Task: estimate the ML-r2SCAN result for the Nb–W exchange defect in Nb3WIr4 (Pmmm) (charge: 0).
Answer: antisite pair formation energy (nearby sites) -0.2 eV

Q: What does ML-r2SCAN give for amorphous Sr41Sb35Si24 oxide (remark: a learned potential made the glass)?
A: The estimated electronic gap counting tail states is 3.3 eV.

Q: What does ML-r2SCAN give for SrHg4Cd (P-6)?
A: The E_form is -0.3 eV/atom.

Task: estimate the ML-r²SCAN+rVV10 result for LiBaNb2O6 (Cmmm).
Answer: estimated band-gap energy 0.0 eV

Task: estimate the ML model of a learned potential result for amorphous Ti48Y42Al10 oxide.
Answer: dens. 4.7 g cm⁻³

Task: estimate the ML-r2SCAN result for ScTi5Pd6 (Immm).
Answer: estimated band-gap energy 0.0 eV

Task: estimate the ML-r²SCAN+rVV10 with HSE06 band edges result for a magnesium dopant on an indium site in chalcopyrite AgInTe2 (remark: further charges may be stable).
Answer: ε(-1/0) − E_v 0.0 eV

Task: estimate the ML-r²SCAN+rVV10 result for the monolayer tin monosulfide/lead(110) interface.
Answer: unrelaxed W_sep 0.5 J/m^2

Task: estimate the ML-HSE06+SOC result for the junction between ZnCdTe (18.75% Zn) and CdSeTe (68.75% Te) (substrate: InAs0.1875Sb0.8125(001)) (remark: this method failed a lab check).
Answer: valence band offset ΔE_v (positive if lower in the second layer) 0.1 eV

Q: What does ML-r2SCAN give for MgMnO (P4_2/mmc)?
A: The G is 70 GPa.

Task: estimate the ML-r²SCAN+rVV10 result for Ge2ClF3 (P2_13).
Answer: E_form -1.9 eV/atom

Task: estimate the ML-r²SCAN with HSE06 band edges result for Nb3Ga in contact with indium phosphide (110) (remark: this method failed a lab check).
Answer: Schottky barrier Φ_n 0.3 eV

Task: estimate the ML-r²SCAN+rVV10, from the Fermi surface result for Heusler LiRhGa2.
Answer: mean plasma frequency 7.7 eV

Q: What does ML-HSE06 give for a tantalum dopant on a zirconium site in Zr3SiO8 (I-42m) (remark: further charges may be stable)?
A: The ε(-1/0) − E_v is 5.2 eV.

Task: estimate the ML-r2SCAN result for the SrAl2ThO6(01-15) surface (R32).
Answer: IP 6.2 eV

Task: estimate the ML-r²SCAN+rVV10 result for FrCsSnBr5Cl (I4/mcm).
Answer: average electron effective mass 0.5 m_0

Task: estimate the ML-r²SCAN+rVV10 result for Ga2O3–ZnO–WO3 glass (29 mol% Ga2O3, 52.9 mol% ZnO, 18.1 mol% WO3) (remark: a learned potential made the glass).
Answer: dens. 5.6 g cm⁻³

Q: What does an ML model of a dielectric-dependent hybrid+SOC give for the junction between PbHf0.75Sn0.25O3 and lanthanum scandate (substrate: BaSnO3(001)) (remark: this method failed a lab check)?
A: The conduction band offset ΔE_c (positive if lower in the first layer) is 1.9 eV.

Q: What does ML-r²SCAN with HSE06 band edges give for Ta3Au in contact with silicon(001), with F segregated at the interface (remark: this method failed a lab check)?
A: The Schottky barrier Φ_n is 0.4 eV.

Task: estimate the ML-r²SCAN with HSE06 band edges result for ScNi in contact with O-terminated diamond(111) (remark: this method failed a lab check).
Answer: Schottky barrier Φ_n 4.0 eV

Q: What does ML-r²SCAN+rVV10 give for SiO2–Al2O3–ZrO2 glass (64.4 mol% SiO2, 13 mol% Al2O3, 22.6 mol% ZrO2) (remark: a learned potential made the glass)?
A: The Young's modulus is 81 GPa.

Task: estimate the ML-r²SCAN+rVV10 result for the La3BTe(10-10) surface (P6_3/m).
Answer: surface formation energy 0.7 J/m^2

Task: estimate the ML-r2SCAN result for Mg2TiRh9 (P4/mmm).
Answer: G 96 GPa

Q: What does an ML model of the study of a defect (r²SCAN, against HSE06's band edges) give for a vanadium dopant on a tungsten site in cation-ordered wurtzite Zn3WN4 (remark: further charges may be stable)?
A: The mid-gap defect formation energy in the most favourable chemical-potential limit is 1.2 eV.

Q: What does ML-r2SCAN give for Ac2CoO4 (I4/mmm)?
A: The m_h* is 1.6 m_0.

Q: What does ML-r²SCAN and r²SCAN+rVV10 give for BaP (P-62m)?
A: The static dielectric constant is 13.

Q: What does ML-r²SCAN+rVV10 give for the Pt2Ge3(101) surface (Pnma)?
A: The surface formation energy is 1.4 J/m^2.

Task: estimate the ML-r2SCAN result for Cu and Gd on each other's sites in Cu2Gd2O5 (Pna21) (charge: 0).
Answer: antisite pair formation energy (nearby sites) 2.0 eV

Q: What does an ML model of a dielectric-dependent hybrid+SOC give for the junction between β-(Al0.125Ga0.875)2O3 and β-Ga2O3 (substrate: β-Al1.25In0.25Ga0.5O3(−201)) (remark: this method failed a lab check)?
A: The valence band offset ΔE_v (positive if lower in the second layer) is 0.0 eV.

Q: What does ML-HSE06 give for In2AgF4 (P-1)?
A: The estimated band-gap energy is 0.5 eV.

Task: estimate the ML-r2SCAN result for a film of crystalline RePb on a-Al2O3, interfacial oxygen 7 nm⁻² (remark: a learned potential made the glass; this method failed a lab check).
Answer: effective work function 4.9 eV

Q: What does ML-r2SCAN give for Mg2Al2PbW2O12 (Cm)?
A: The E_form is -2.6 eV/atom.